Properties predicted by machine learning for real and hypothetical materials (not simulated directly).

| crystal | symmetry | case | functional | remark | result |
|---|---|---|---|---|---|
| monoclinic RuSbTe | P2₁/c | substitutional I on the Te site, under the most favorable growth conditions for the defect | ML-r²SCAN with HSE06 band edges | further charges may be stable | charge-state 0 formation energy (E_F at the VB maximum) 1.83 eV |
| C6H6N4O3Rh | P-1 | - | ML-r²SCAN+rVV10 shifted to the HSE06 gap | - | direct absorption onset at α = 10 μm⁻¹ 3.27 eV |
| orthorhombic NbFeAg | Amm2 | - | ML-DFT (r2SCAN) | - | product of resistivity and mean free path 20.6 ×10⁻¹⁶ Ω m² |
| Ba4As2IBr | P2/m | - | ML-r²SCAN+rVV10 shifted to the HSE06 gap | - | direct absorption onset at α = 10 μm⁻¹ 2.35 eV |
| monoclinic TbZrAgGa₃ | P2/m | - | ML-DFT (r2SCAN) | 4f moments left out | magnetic moment 0.001 Bohr magnetons per atom |
| monoclinic Sr₄Zr₂TiO₈S₂ | Pc | - | ML-DFT (r2SCAN) | - | modulus of elasticity 146 GPa |
| orthorhombic Sc₃Ga₉Ag₂Mo | Amm2 | - | ML-DFT (r2SCAN) | - | cohesive energy E_c 3.62 eV atom⁻¹ |
| Zn2HfO4 | C2/m | interstitial Mg | ML-r²SCAN, against HSE06's band edges | - | depth ΔE of the deepest defect level from the closer of E_c and E_v 0.63 eV |
| ZnV2Se2O10 | P-1 | at 300 K | ML-DFT (r2SCAN) | - | frequency at 90% cumulative lattice thermal conductivity 305 1/cm |
| orthorhombic BiBa₂O₂(AsO₄) | Pnma | - | ML-DFT (r2SCAN) | - | Debye temperature from the first moment of the phonon density of states 570 K |
| orthorhombic Ga₂Si₂O₇ | Aea2 | - | ML-DFT (r2SCAN) | - | cohesive energy E_c 5.69 eV atom⁻¹ |
| tetragonal Rb₃CdCl₅ | I4/mcm | - | ML-r²SCAN + SOC | - | spin-splitting energy ΔE (VB) 0.00 meV |
| monoclinic C₁₆H₁₄NPS₂ | Pc | - | ML-r²SCAN+rVV10 and r²SCAN | - | polaronic hole mass 6.9 mₑ |
| ErAu3Al7 | R-3c | - | ML-DFT (r2SCAN) | - | ⟨ε_2^inter⟩ (800–2500 nm) 24.3 |
| trigonal FeAlGe₂ | P31m | - | ML-DFT (r2SCAN) | - | cohesive energy E_c 3.94 eV atom⁻¹ |
| orthorhombic Sr₅Ti₄O₁₃ | Cmc2₁ | - | ML-DD-r²SCANH | - | bandgap difference (lowest direct − fundamental, DD-r2SCANH) 0.049 eV |